ML estimates for known or invented materials (not first-principles results)

SrCoSb5 (P4/mmm, no. 123)
functional: ML-DFT-r2SCAN
Drude plasma energy (maximum over directions): 4.02 eV

Co2SbFe2 (P6_3/mmc, no. 194)
functional: ML-r2SCAN+rVV10
Drude plasma energy (maximum over directions): 4.95 eV

HfTiIn2CuNi (Cmcm, no. 63)
functional: ML-DFT-r2SCAN
Drude plasma energy (maximum over directions): 3.55 eV

Sr3Ca2Sc4 (P-3m1, no. 164)
functional: ML-DFT-r2SCAN
Drude plasma energy (maximum over directions): 1.81 eV

Ca3SnCl2 (Immm, no. 71)
functional: ML-r2SCAN+rVV10
Drude plasma energy (maximum over directions): 1.31 eV

ZrMn4Ga4Al4 (I4/mmm)
functional: ML-DFT-r2SCAN
Drude plasma energy (maximum over directions): 3.82 eV

La4MnZn2 (P2_1/m, no. 11)
functional: ML-DFT-r2SCAN
Drude plasma energy (maximum over directions): 1.99 eV

Lu2PdC (Pmmm, no. 47)
functional: ML-DFT-r2SCAN
Drude plasma energy (maximum over directions): 4.04 eV